Surrogate-model predictions

surrogate HSE06 gives an O_i interstitial beside a F atom occupying a S site in molybdenite (MoS2) in P63/mmc a charge-conserving binding energy for F_S(+1) + O_i(0) → F_S–O_i(+1) of 0.5 eV.